Learned estimates of DFT results for materials that may not exist

## SiB3 (110) on top of TbPO4 (110)
ML-r2SCAN+rVV10 with HSE06 band edges results
remark: 4f levels left out
Ev(SiB3) - Ev(TbPO4): 4.16 eV

## BaCuAgGe2 (space group I-4m2, tetragonal)
ML-r2SCAN meta-GGA results
estimated electronic band gap: 0.00 eV

## Cu6Au3Ge (space group P21/m, monoclinic)
ML-r2SCAN meta-GGA results
bulk modulus B: 145 GPa

## Mg5Ta3C8(01-12) slab (space group R-3m, rhombohedral)
ML-RPBE results
DFT-RPBE adsorption energy E_ads of H: -1.01 eV

## CsPaP2 (space group R-3m, rhombohedral)
ML-r2SCAN meta-GGA results
r2SCAN-BTE orientationally averaged lattice thermal conductivity at room temperature in the isotopically pure limit: 4.3 W/(m K)

## Sr (space group P63/mmc), dilute Bi solute
ML-r2SCAN meta-GGA results
ΔH_sol (elemental solute reference): -2.02 eV

## Ti5P2 (space group C2/c)
ML-r2SCAN meta-GGA results
bulk modulus B: 151 GPa

## ZrTiSi2Pt2(1 1 2) slab (space group Pnma, orthorhombic)
ML-r2SCAN meta-GGA results
surface energy per unit area: 1.91 J/m^2

## BaSrHfFePN2H (space group P4/nmm, tetragonal)
ML-r2SCAN meta-GGA results
modulus of rigidity: 48.0 GPa

## SrLa2Ta2N6 (space group I4/mmm, tetragonal)
ML-r2SCAN meta-GGA results
remark: without LO-TO splitting
maximum zone-center phonon frequency (no LO-TO splitting): 809 cm-1

## Sr4B6O13 (space group R3m, rhombohedral)
ML-HSE06 hybrid DFT results
estimated electronic band gap: 6.05 eV

## amorphous W57Ti28Si15 oxide
ML-r2SCAN with HSE06's shift results
remark: a learned potential made the glass; this method failed a lab check
estimated Eg (Tauc): 4.11 eV